Mg5Nb10Ge6Pb9O45 (space group P-1); ML-r2SCAN (remark: without LO-TO splitting); top zone-centre optical mode: 854 cm⁻¹